# Learned estimates of DFT results for possibly hypothetical materials (not calculations)

ML-r2SCAN predicts that Y4Cd5Ga [P4/mmm, #123] has an average speed of sound of 2.3 km s⁻¹.

ML-r2SCAN+rVV10 gives CdSnBiSb [R3m, #160] an average speed of sound of 1.6 km s⁻¹.

ML-r2SCAN predicts that Y2Ag5Zn [I4/mmm, #139] has an average speed of sound of 1.9 km s⁻¹.

ML-r2SCAN predicts that La2RhAl8 [P4/mmm, #123] has an average speed of sound of 4.1 km s⁻¹.

ML-r2SCAN gives Sc2HfRu3 [P4/mmm, #123] an average speed of sound of 3.1 km s⁻¹.

ML-r2SCAN gives Sc5Co4Ni [P4/mmm, #123] an average speed of sound of 3.8 km s⁻¹.

ML-r2SCAN gives BiBe2O4 [C2/m, #12] an average speed of sound of 3.7 km s⁻¹.

ML-r2SCAN predicts that CaScCuAs3Rh4 [P-4m2, #115] has an average speed of sound of 2.8 km s⁻¹.

ML-r2SCAN+rVV10 predicts that La3YBi4S12 [C2, #5] has an average speed of sound of 2.2 km s⁻¹.

ML-r2SCAN predicts that Ba2Be3AlGa3Co3 [Amm2] has an average speed of sound of 3.0 km s⁻¹.

ML-r2SCAN predicts that Pd3Bi [I4/mcm, #140] has an average speed of sound of 1.7 km s⁻¹.

ML-r2SCAN predicts that CaNi2Ge [Cmcm, #63] has an average speed of sound of 3.0 km s⁻¹.

ML-r2SCAN predicts that ZnVTeO6 [C2/c, #15] has an average speed of sound of 3.4 km s⁻¹.

ML-r2SCAN+rVV10 gives CePtSi [F-43m] an average speed of sound of 2.0 km s⁻¹.

ML-r2SCAN predicts that LaHf2Ag [P4/mmm, #123] has an average speed of sound of 2.1 km s⁻¹.

ML-r2SCAN gives Ag(H2TeO4)(HTeO4) [P21/c, #14] an average speed of sound of 2.5 km s⁻¹.